Surrogate-model predictions

Formula, Method, Remark, Separation work [J m⁻²]
Fm-3m Co2FeAl(100) on F-43m AlP(110), ML-estimated r²SCAN+rVV10, this method failed a lab check: work of separation, 3.01
PbClF(001) with a CuSbS2(001) overlayer, ML-estimated r²SCAN+rVV10, -, 0.25
V2GaC(0001) with a LaS(100) overlayer, ML-estimated r²SCAN+rVV10, -, 2.22
I-4 Ni3P(110) on C2/m SrBi2O4(100), ML-estimated r²SCAN+rVV10, this method failed a lab check: work of separation, 0.63
Fd-3m LaMg2(110) on Fm-3m TiN(100), ML-estimated r²SCAN+rVV10, -, 1.65
Fm-3m NdSe(100) on I-43d Y2C3(100), ML-estimated r²SCAN+rVV10, -, 1.34
Pm-3m ScAl3(100) on Fd-3m Fe3O4(100), ML-estimated r²SCAN+rVV10, -, 2.9
NaYS2(0001) with a Nd2O2Se(0001) overlayer, ML-estimated r²SCAN+rVV10, -, 0.59
Pnma SrNbO3(010) on F-43m AlP(110), ML-estimated r²SCAN+rVV10, this method failed a lab check: work of separation, 1.33
Pm-3m NiAl(110) on P63/mcm Hf5Si3(10-10), ML-estimated r²SCAN+rVV10, -, 3.75
MgGeP2(110) with a CuS(0001) overlayer, ML-estimated r²SCAN+rVV10, this method failed a lab check: work of separation, 0.87
P63/mmc K3Bi(10-10) on Fm-3m Mg2Sn(111), ML-estimated r²SCAN+rVV10, -, 0.49
HfTe2(0001) with a NiMnSb(100) overlayer, ML-estimated r²SCAN+rVV10, -, 1.24
CaZn2P2(0001) with a Zr2Ni(211) overlayer, ML-estimated r²SCAN+rVV10, this method failed a lab check: work of separation, 2.81
Au(100) with a Tl(10-10) overlayer, ML-estimated r²SCAN+rVV10, -, 1.72
WC(10-11) with a Zr5Al3C(10-10) overlayer, ML-estimated r²SCAN+rVV10, -, 3.83